PtCo2 [Pnnm] was studied in ML-r²SCAN, where its plasma energy ħω_p equals 5.9 eV.
Within ML-r²SCAN, Rh$_5$Ba$_{12}$ [I4/m, #87] is found to have a plasma energy ħω_p of 1.8 eV.
Within ML-r2SCAN+rVV10, Bi$_2$Au$_2$Y [I4/mmm, #139] is found to have a plasma energy ħω_p of 4.9 eV.
Cu$_3$PdSc$_4$ [P4/mmm, #123] was studied in ML-r²SCAN, where its plasma energy ħω_p equals 5.2 eV.
Ir$_3$LaC [Pm-3m, #221] was studied in ML-r²SCAN, where its plasma energy ħω_p equals 3.5 eV.
BaAg2Au3 [Cmcm] was studied in ML-r²SCAN, where its plasma energy ħω_p equals 3.8 eV.
Within ML-r²SCAN, Y$_3$S$_4$ [C2/m, #12] is found to have a plasma energy ħω_p of 3.1 eV.
Ca$_6$Ti$_3$AsPd$_5$ [P4$_2$mc, #105] was studied in ML-r²SCAN, where its plasma energy ħω_p equals 2.0 eV.
HfZr12Bi3 [Pmmm] was studied in ML-r²SCAN, where its plasma energy ħω_p equals 2.4 eV.
Within ML-r²SCAN, InAg$_2$Sr$_5$ [I4/mcm, #140] is found to have a plasma energy ħω_p of 2.1 eV.
WInSc$_2$C [P4/mmm, #123] was studied in ML-r²SCAN, where its plasma energy ħω_p equals 3.7 eV.
CoFe$_2$As [P3, #143] was studied in ML-r²SCAN, where its plasma energy ħω_p equals 2.6 eV.
Within ML-r²SCAN, SnIrRhSc [I-4m2, #119] is found to have a plasma energy ħω_p of 5.0 eV.
YIn4B4 [P42/nmc] was studied in ML-r²SCAN, where its plasma energy ħω_p equals 4.7 eV.
Within ML-r²SCAN, Pt$_2$Cu$_3$ZnSc$_4$Y$_2$ [Pmmm, #47] is found to have a plasma energy ħω_p of 3.7 eV.
Within ML-r²SCAN, IrRh$_5$Cr$_6$ [Immm, #71] is found to have a plasma energy ħω_p of 4.3 eV.
Ga3Co6Cu14W3 [I-4m2] was studied in ML-r²SCAN, where its plasma energy ħω_p equals 2.7 eV.
Within ML-r²SCAN, Sc4TaN5 [Immm] is found to have a r2SCAN plasma frequency of 4.5 eV.
Ca2Au3In5 [Cmc21] was studied in ML-r²SCAN, where its plasma energy ħω_p equals 4.0 eV.
ZnAuCuNb [P4mm, #99] was studied in ML-r²SCAN, where its plasma energy ħω_p equals 6.3 eV.
Within ML-r2SCAN, from the Fermi surface, SnNiPd$_2$ [P-42$_1$m, #113] is found to have a ⟨ω$_p$⟩ of 3.1 eV.
Within ML-r²SCAN, Al$_3$ZnRu [I4mm, #107] is found to have a plasma energy ħω_p of 4.3 eV.
Within ML-r2SCAN, from the Fermi surface, Dy$_3$Sb$_2$Se [Immm, #71] is found to have a ⟨ω$_p$⟩ of 3.9 eV.
Al$_4$Ni$_5$Ge [P4/m, #83] was studied in ML-r²SCAN, where its plasma energy ħω_p equals 5.7 eV.